Estimated by a model fitted to DFT

ML-r2SCAN+rVV10 run on P21/c Pt5Se4(001) on Fm-3m Cu(111) finished: ideal work of separation = 1.92 J/m2
ML-r2SCAN+rVV10 run on tetragonal InGaAs2(112) [zincblende (110)] on tetragonal LaOCl(001) finished: ideal work of separation = 0.23 J/m2
ML-r2SCAN+rVV10 run on trigonal SrSb2O6(10-11) on orthorhombic ZrO2(110) finished: ideal work of separation = 1.95 J/m2
ML-r2SCAN+rVV10 run on hexagonal Nb2GaC(0001) on cubic PrHg(110) finished: ideal work of separation = 2.9 J/m2
ML-r2SCAN+rVV10 run on La(001) on SiO2(100) (rutile structure) (remark: this method failed a lab check: a work of adhesion's change between two substrates) finished: ideal work of separation = 0.81 J/m2
ML-r2SCAN+rVV10 run on Cmcm LaRh(010) on Pm-3m YbHg(100) finished: ideal work of separation = 1.74 J/m2
ML-r2SCAN+rVV10 run on cubic ZrB12(100) on cubic HfW2(110) finished: ideal work of separation = 5.76 J/m2
ML-r2SCAN+rVV10 run on hexagonal Hf5Si3(10-10) on cubic YPtSb(110) (remark: this method failed a lab check: work of separation) finished: ideal work of separation = 2.88 J/m2
ML-r2SCAN+rVV10 run on cubic V3Ge(111) on cubic Ge(111) (remark: this method failed a lab check: work of separation) finished: ideal work of separation = 3.54 J/m2
ML-r2SCAN+rVV10 run on cubic AlP(111)A on orthorhombic Sr2PdO3(101) finished: ideal work of separation = 1.73 J/m2
ML-r2SCAN+rVV10 run on cubic ScAuSn(100) on cubic GaN(110) finished: ideal work of separation = 1.79 J/m2
ML-r2SCAN+rVV10 run on Im-3m W(111) on R-3m La2GeI2(0001) (remark: this method failed a lab check: work of separation) finished: ideal work of separation = 0.78 J/m2
ML-r2SCAN+rVV10 run on hexagonal HfB2(0001) on cubic NdZn(111) finished: ideal work of separation = 4.54 J/m2
ML-r2SCAN+rVV10 run on cubic FeNi3(100) on hexagonal Re(10-11) finished: ideal work of separation = 5.98 J/m2
ML-r2SCAN+rVV10 run on I4/mmm Sr2ZnN2(001) on Cmc21 Rb2Se3(010) finished: ideal work of separation = 0.46 J/m2
ML-r2SCAN+rVV10 run on P63/mmc Ta4AlC3(0001) on P42/mnm IrO2(100) finished: ideal work of separation = 5.25 J/m2
ML-r2SCAN+rVV10 run on cubic HoAs(100) on orthorhombic Ru2Si(001) finished: ideal work of separation = 2.36 J/m2
ML-r2SCAN+rVV10 run on Cmcm ScSi(111) on Pnma PtSi(101) finished: ideal work of separation = 2.87 J/m2
ML-r2SCAN+rVV10 run on orthorhombic NiB(010) on orthorhombic As2O5(100) (remark: this method failed a lab check: work of separation) finished: ideal work of separation = 1.66 J/m2
ML-r2SCAN+rVV10 run on hexagonal MoP(0001) on tetragonal KAgO(101) (remark: this method failed a lab check: work of separation) finished: ideal work of separation = 0.98 J/m2
ML-r2SCAN+rVV10 run on cubic ScPdSb(110) on tetragonal CuGaSe2(110) finished: ideal work of separation = 1.16 J/m2
ML-r2SCAN+rVV10 run on hexagonal HfB2(10-11) on cubic Pb(111) finished: ideal work of separation = 1.68 J/m2
ML-r2SCAN+rVV10 run on trigonal PtSe2(0001) on rhombohedral PtCoO2(01-12) finished: ideal work of separation = 1 J/m2
ML-r2SCAN+rVV10 run on hexagonal WC(10-10) on cubic LaRu2(111) finished: ideal work of separation = 3.61 J/m2
ML-r2SCAN+rVV10 run on tetragonal TaRu(110) on cubic SnTe(100) (remark: this method failed a lab check: work of separation) finished: ideal work of separation = 2.31 J/m2
ML-r2SCAN+rVV10 run on hexagonal MoSe2(0001) on orthorhombic BiNbO4(010) finished: ideal work of separation = 0.27 J/m2
ML-r2SCAN+rVV10 run on P63/mcm Hf5Si3(10-11) on P4/mmm PdHg(110) finished: ideal work of separation = 3.06 J/m2
ML-r2SCAN+rVV10 run on hexagonal ScB2(11-20) on cubic SrMnO3(100) (remark: this method failed a lab check: work of separation) finished: ideal work of separation = 3.75 J/m2
ML-r2SCAN+rVV10 run on orthorhombic Pd3Te2(010) on tetragonal Cr5B3(001) finished: ideal work of separation = 3.8 J/m2
ML-r2SCAN+rVV10 run on monoclinic GdNbO4(22-1) on triclinic Bi4O7(010) finished: ideal work of separation = 0.5 J/m2
ML-r2SCAN+rVV10 run on tetragonal Ni3P(100) on tetragonal Ta2Si(211) finished: ideal work of separation = 4.32 J/m2
ML-r2SCAN+rVV10 run on Pm-3n V3Si(110) on Cmcm BaPd(010) finished: ideal work of separation = 1.75 J/m2